Machine-learning estimates, not calculations

formula & space group & system & method & remark & result \\
\hline
zircon-type ZrSiO4 & - & Se on O's site next to interstitial H & ML-HSE06 & shallow levels aren't counted & thermodynamic +3/+2 level above the valence band 1 eV \\
wurtzite AlN & P63mc & Nb_Al-Si_Al complex & surrogate HSE06 & shallow levels aren't counted & position of the 0/-1 level above the VBM 4.97 eV \\
hexagonal La2O3 & - & Te at a site normally held by O paired with Ti occupying one La site at nearest-neighbour distance & ML-HSE06 & shallow levels aren't counted & energy of the +7/+5 transition above the valence band top 0.69 eV \\
monoclinic ZrO2 & P21/c & Ga_Zr-W_Zr complex & estimated HSE06 & shallow levels aren't counted & position of the +2/+1 level above the VBM 0.41 eV \\